Output of a DFT surrogate for known or invented materials (not simulated directly):

When silicon tetrafluoride [#2] is calculated with ML-r²SCAN+rVV10 shifted to the HSE06 gap, the E_onset (direct absorption, α = 10/μm) is 10.62 eV. We ran ML-r²SCAN+rVV10 on Zn2Cr3O8 [#2] and found that its atomic volume is 10.13 Å³/atom. We ran ML-r²SCAN+rVV10 on amorphous Bi29Sb20Se25Te26 (remark: a learned potential made the glass) and found that its mean nearest-neighbour bond distance is 2.814 angstrom. We ran ML-r²SCAN shifted to the HSE06 gap on trigonal lithium hexafluorozirconate and found that its estimated E_onset − E_g is 0.100 eV. We ran ML-r²SCAN+rVV10 on Rb6Br5 [#12] and found that its energy of cohesion is 2.86 eV atom⁻¹. We ran ML-DFT-HSE06 on Mg2BeAlCuTe4S2 [#111] and found that its atomic volume is 26.1 Å³/atom. When S3Mn [#127] is calculated with ML-r²SCAN+rVV10, the interband ε_2 at 3 eV is 9.0. When CoSnF6 [R-3m] is calculated with ML-DFT-HSE06, the birefringence δ is 0.012. We ran ML-DFT-r2SCAN on aluminum metaphosphate [#165] and found that its m_h* (DOS) is 7.1 m_0. When Ba6Mg3Zn2Sb10 [#62] is calculated with ML-r²SCAN+rVV10, the dE_g/dP is -8 meV/GPa. We ran ML-DFT-r2SCAN on Tb3NiGa3Sn2 [#189] and found that its density of states at the Fermi level is 0.449 per eV per atom. We ran ML-r²SCAN+rVV10 shifted to the HSE06 gap on Li8As2Se [Immm] and found that its E_onset (direct absorption, α = 1/μm) is 2.59 eV.